Surrogate-model predictions

formula; functional; remark; work of separation W_sep [J/m2]
P42/mnm molybdenum dioxide (100) with a P63/mmc osmium (10-11) overlayer; estimated r2SCAN+rVV10; -; 2.76
P-3m1 GST (0001) with a Pm-3m TmAu (111) overlayer; estimated r2SCAN+rVV10; this method failed a lab check: work of separation; 2.08
P63/mmc lanthanum (0001) with a P6/mmm BaAg5 (0001) overlayer; estimated r2SCAN+rVV10; -; 1.97
Ni(001) on C(110) (diamond structure); estimated r2SCAN+rVV10; this method failed its lab check; 4.67
P63/m Nb3S4 (11-20) with an I4/mmm indium (101) overlayer; estimated r2SCAN+rVV10; -; 0.83
P4/mbm Ta3B2(110) on P42/mnm TiO2(110); estimated r2SCAN+rVV10; this method failed a lab check: work of separation; 2.92
R-3m RbHoS2 (10-14) with a Pnma YCuS2 (100) overlayer; estimated r2SCAN+rVV10; -; 0.59
P4/mmm MnPt(101) on P-3m1 CaMg2N2(0001); estimated r2SCAN+rVV10; this method failed a lab check: work of separation; 1.59
R-3m Bi(0001) on Pm-3m TlBr(100); estimated r2SCAN+rVV10; this method failed a lab check: work of separation; 0.27
Pnnm iron diselenide (101) with a C2/m alumina (100) overlayer; estimated r2SCAN+rVV10; -; 0.39
P6/mmm yttrium diboride (11-20) with a P63/mmc Pt2Si3 (10-10) overlayer; estimated r2SCAN+rVV10; -; 3.49
C2/m niobium diantimonide (001) with an I4/mmm NbGa3 (112) overlayer; estimated r2SCAN+rVV10; -; 2.88
Fm-3m silver (111) with a P-62m Pt2Ge (11-21) overlayer; estimated r2SCAN+rVV10; -; 2.4
P-6m2 MoP(0001) on Fm-3m KBr(100); estimated r2SCAN+rVV10; this method failed a lab check: work of separation; 0.56
P-3m1 SrMg2As2 (0001) with a P63/mmc copper scandium oxide (10-10) overlayer; estimated r2SCAN+rVV10; -; 0.96
P-421c Pd4Se(001) on Im-3m Nb(110); estimated r2SCAN+rVV10; -; 4.5
Pnma titanium monoboride (001) with a Fm-3m terbium monotelluride (100) overlayer; estimated r2SCAN+rVV10; -; 1.95
F-43m zinc sulfide (110) with a Pm-3m LaZn (100) overlayer; estimated r2SCAN+rVV10; this method failed a lab check: work of separation; 1.65
Fd-3m magnesium aluminate (110) with a Pm-3m potassium tantalate (110) overlayer; estimated r2SCAN+rVV10; -; 2.68
Cmcm CaAg (111) with a Fm-3m lead (100) overlayer; estimated r2SCAN+rVV10; -; 1.18
Pnma scandium aluminate (100) with an I-42d silica (100) overlayer; estimated r2SCAN+rVV10; -; 3.25
F-43m zinc sulfide (110) with a P4mm lead titanate (100) overlayer; estimated r2SCAN+rVV10; -; 0.72
Pm-3m yttrium hexaboride (110) with an Im-3m lithium (110) overlayer; estimated r2SCAN+rVV10; -; 2.51
P-43n silver phosphate (110) with an I41/amd tantalum borate (100) overlayer; estimated r2SCAN+rVV10; -; 0.88
P63/mmc cobalt (10-10) with an I4/mcm ditantalum boride (001) overlayer; estimated r2SCAN+rVV10; -; 4.85
Fm-3m lead (111) with an I4/mcm Hf2Ge (211) overlayer; estimated r2SCAN+rVV10; -; 1.86
I-42m Cu2CdGeSe4(001) on Cmcm Sr3Sn2O7(100); estimated r2SCAN+rVV10; -; 0.71
P4/nmm calcium hydride iodide (001) with a Pm-3m ScPt (110) overlayer; estimated r2SCAN+rVV10; this method failed a lab check: work of separation; 0.33
I-42d zinc tin antimonide (110) with a Pnma barium cerate (001) overlayer; estimated r2SCAN+rVV10; -; 1.15
Pm-3m Ti3AlC(100) on Pm-3m TbZn(100); estimated r2SCAN+rVV10; -; 3.06
P4/nmm ZrS(001) on Fd-3m Fe3O4(100); estimated r2SCAN+rVV10; -; 1.04
P3121 AlPO4(10-10) on Cmc21 Zn2PN3(100); estimated r2SCAN+rVV10; -; 0.54